Surrogate-model predictions

{"formula": "Rh(001) on LaGaO3(010) (orthorhombic perovskite structure)", "xc": "surrogate r2SCAN+rVV10", "remark": "this method failed a lab check: a work of adhesion's change between two substrates", "work of separation [J/m²]": 2.4}
{"formula": "film of cubic GeTe(110) on SnTe(100)", "xc": "surrogate r2SCAN+rVV10", "work of separation [J/m²]": 0.4}